Estimates, from a fitted model

Each compound, then its ML-estimated band gap [eV]
BaCaSiO3.88Li0.12 is 6.73
Ge4PtS10 is 2.03
Mg3Fe3Co3Ni4O16 is 1.80
LiTa0.63Nb0.37O3 is 4.06
InBr3O9 (R-3) is 4.75
LiH0.3F0.7 is 8.75
ZrAgCrSO7 is 2.71
BiSe0.98S0.02Br (Pnma) is 1.56
SrPbCo(PO4)2 is 3.48
Ge0.98Pb0.02RuO4 is 1.07
Sr0.86Eu1.14GeSe4 is 2.00
Ag1.8Na0.2SnF6 is 4.19
LiAgIn1.8Ga0.2GeS6 is 2.71
Lu0.5Er0.5VS4 (I41/amd) is 1.55
BaMnS3 (P21/c) is 1.25
Lu0.63Er0.37VO4 is 3.64
EuTiCdO4 is 2.55
Ga1.96Al0.04O3 is 5.00
In1.72Ga0.28CuS3.5 is 1.57
CeCl4O12 is 4.33
CoBr3 is 1.76
Cs2CdPb3Se8 (P212121) is 1.32
ScSbS4 is 1.74
KNb0.61Ta0.39O3 is 3.19
La0.9Dy0.1NbTeO6 is 3.76
Ba2CaGa2P4 is 1.11
CoI0.12Br1.88 is 3.61
Zn0.02Ga0.99Sb0.98Te0.01 is 0.72
Tl3BrSe4 is 1.45
CaSr3Nb0.2Ir1.8O9 is 0.50
KTm0.05In0.95S2 is 3.04
Ba2As0.87Sb1.13S5 is 1.91